Surrogate-model predictions

## orthorhombic TcP3 (100)/orthorhombic AlGaN2 (110) [wurtzite (10-10)]
surrogate r²SCAN+rVV10 results
work of separation (WoS): 2.4 J/m²

## Fm-3m Ca(111) on Cmc21 Cs2S3(110)
surrogate r²SCAN+rVV10 results
remark: this method failed a lab check: work of separation
work of separation (WoS): 1.2 J/m²

## Ag (001) on a BiOCl (001) substrate
surrogate r²SCAN+rVV10 results
remark: this method failed a lab check: a work of adhesion's change between two substrates
interfacial cleavage energy: 0.5 J/m²

## P63/mmc Mg(10-10) on Fddd TiGe2(111)
surrogate r²SCAN+rVV10 results
work of separation (WoS): 1.5 J/m²

## P63/mmc AuSn(10-11) on I4/mmm Pt2Si(112)
surrogate r²SCAN+rVV10 results
work of separation (WoS): 2 J/m²

## fcc Ag (100)/orthorhombic InVO4 (001)
surrogate r²SCAN+rVV10 results
remark: this method failed a lab check: work of separation
work of separation (WoS): 1.7 J/m²

## orthorhombic CoGe2 (110)/tetragonal BaNb4O6 (100)
surrogate r²SCAN+rVV10 results
work of separation (WoS): 2.7 J/m²

## bcc W (110)/orthorhombic GeF2 (011)
surrogate r²SCAN+rVV10 results
remark: this method failed a lab check: work of separation
work of separation (WoS): 1.2 J/m²